Within ML-r2SCAN, Sr3Mg2P3 [Cmcm] is found to have a plasma frequency of 1.22 eV.